Estimates, from a fitted model

Each compound, then its ML-estimated θ_D [kelvin]
Ce3Se2N4 | 336
YAsCa (space group P-62m) | 302
IrTaSe4 | 196
CrGaFe1.5Co0.5 | 409
LaI0.6Br2.4 | 169
NbTaTiVLa (space group Im-3m) | 201
tetragonal Sr2CoTe0.58W0.42O6 (space group I4/m, #87) | 403
W3Si | 435
ErSi2Pt2 | 244
ZrMnHf | 271
AgBS2 | 275
AlTi3ON | 633
Ru4CaSi12 | 569
Co2Sr2Te2P2O13 | 357
LaAlPb | 290
V1.15Ru0.85 | 435
Ag2SrSe4Ge | 176
K0.7Ba0.3SbO3 | 481
Pt2PdMgCe2S10 | 270
Hf0.9Ta0.1 | 192
GaLaTe | 231
CoSrSi3 | 439
Pd4YbBr | 220
BSb2S | 272